crystal & symmetry & case & theory & remark & result \\
\hline
a-HfO$_2$ with an AlIr metal gate, with 2 interfacial O atoms per nm² & - & - & ML-DFT (r2SCAN) & a learned potential made the glass & unrelaxed work of separation 3.52 J/m² \\
Hf$_2$Ir$_3$La$_6$O$_4$ & P3m1, no. 156 & - & ML-DFT-PBEsol & - & resistivity at 300 K 78 μΩ cm \\
Cd3MoN4 & Pmn21 & - & ML-DFT (r2SCAN) & - & mean electron effective mass 0.60 electron masses \\
GaLa$_3$O$_6$ & Cmc2$_1$, no. 36 & Mg replacing Ga & ML-hybrid DFT (HSE06) & further charges may be stable & transition level above valence band (0/-1) 0.82 eV \\